Crystal & Space group & System & Theory & Remark & Result \\
\hline
Mg6PdPt & R-3m & - & ML-r²SCAN & - & formation energy per atom -0.47 eV atom⁻¹ \\
Pnnm In4Te3(100) on Imma Zn2SnO4(101) [spinel (111)] & - & - & ML-r²SCAN+rVV10 with HSE06 band edges & - & hole barrier from the film into the substrate 2.64 eV \\
two-layer SnPS3 slab & - & - & ML-r²SCAN+rVV10 & this method failed a lab check & work of adhesion (Wad) 0.241 J/m^2 \\
cubic CdTe(110)/zinc-blende AlSb(110) interface & - & - & ML-r²SCAN+rVV10 with HSE06 band edges & - & hole barrier from the film into the substrate -0.56 eV \\
Hf5Zr2Sb2 & C2/m & (201) surface & ML-GGA-PBEsol & - & E_surf 1.59 J/m^2 \\
face-centered cubic gold & - & Mn in dilute solid solution & ML-r²SCAN & - & ΔH_sol (elemental solute reference) -0.88 eV \\
Ge & P63/mmc & As on Ge's site & ML-r²SCAN with HSE06 band edges & further charges may be stable & charge-state transition level (0/+1) referenced to the VBM 0.46 eV \\
NaBiTeSe & R3m & - & ML-r²SCAN+rVV10 & - & formation energy per atom -0.74 eV atom⁻¹ \\
film of Ti(0001) on CaWO4(001) & - & - & ML-r²SCAN+rVV10 with HSE06 band edges & - & Schottky barrier height for electrons 1.05 eV \\
Rb2CuVO4 & Pnma & - & ML-DD-r²SCANH & - & estimated energy band gap 4.95 eV \\
a-Si0.84B0.16O1.78N0.09 & - & - & ML-r²SCAN+rVV10 & a learned potential made the glass & Young modulus 64 GPa \\
In(TeO3)Br & P21/c & In and Te on each other's sites, charge: 0 & ML-r²SCAN+rVV10 & - & defect formation energy E_form of a closely spaced antisite pair 2.32 eV \\
La2RhAu6 & Pmmn & - & ML-r²SCAN & - & formation energy per atom -0.66 eV atom⁻¹ \\
NaHoSn & P6_3mc & - & ML-r²SCAN & - & formation energy per atom -0.55 eV atom⁻¹ \\
Cd2Ge2AsP3 & P222_1 & (201) surface plane & ML-r²SCAN+rVV10 & - & E_surf 0.82 J/m^2 \\
TlLaW2O8 & P2 & - & ML-r²SCAN0 & - & static dielectric constant κ 17.2 \\
MgSnP2 & Pmc2_1 & (010) surface plane & ML-r²SCAN & - & valence band maximum below the vacuum level 5.47 eV \\
monolayer Bi2Te3 on Mo(111) & - & - & ML-r²SCAN+rVV10 with HSE06 band edges & this method failed a lab check & Schottky barrier height for electrons -0.73 eV \\
NaReCl6 & C2/m & - & ML-r²SCAN+rVV10 & - & hole mass 4.1 m₀ \\
BaLa5AgSe8S & I-4 & Se vacancy, in the growth that favours it most & ML-r²SCAN with HSE06 band edges & further charges may be stable & ΔHf (EF = E_VBM + Eg/2) 2.10 eV \\
crystalline AgMo on top of a-HfO2 & - & - & ML-r²SCAN & a learned potential made the glass & unrelaxed work of separation 1.44 J/m^2 \\
Ge/Si1−xGex (x = 0.15625) on In0.325Ga0.675As(110) & - & - & ML-HSE06+SOC & this method failed a lab check & hole barrier from the first layer into the second layer 0.47 eV \\
Ga7Co14Ir2Rh & Pmmn & - & ML-r²SCAN & - & incompressibility 197 GPa \\
phosphorus & Cmce & dilute boron on a lattice site (B_P) & ML-r²SCAN+rVV10 & - & ΔH_sol (elemental solute reference) 0.88 eV \\
La2GaAlS6 & Cm & - & ML-r²SCAN & - & incompressibility 56 GPa \\
MgZn7(O2)8 & R-3 & native oxygen interstitial (O_i) & ML-r²SCAN with HSE06 band edges & further charges may be stable & charge-state transition level (0/+1) referenced to the VBM 0.69 eV \\
zinc orthotitanate & C2/c & nitrogen dopant on an oxygen site (N_O), under the most favorable growth conditions for the defect & ML-r²SCAN with HSE06 band edges & further charges may be stable & ΔHf (EF = E_VBM + Eg/2) 2.21 eV \\
sodium monophosphide & P2_12_12_1 & sulfur dopant on a phosphorus site (S_P) & ML-r²SCAN with HSE06 band edges & further charges may be stable & charge-state transition level (−1/0) referenced to the VBM 0.96 eV \\
AgBe2InTe4 & I-42m & nitrogen dopant on a tellurium site (N_Te) & ML-HSE06 & further charges may be stable & charge-state transition level (−1/0) referenced to the VBM 0.04 eV \\
Zr3TiNb4Mo3S19 & P1 & - & ML-r²SCAN+D4 & - & formation energy per atom -1.38 eV atom⁻¹ \\
CaNi4Zn5Si2 & Imma & - & ML-r²SCAN+rVV10 & - & G 66 GPa \\
amorphous Hf0.6P0.4O2.2 on GaN & - & - & ML-r²SCAN with hybrid band edges & a learned potential made the glass; this method failed a lab check & conduction band offset (insulator relative to the semiconductor) 3.08 eV \\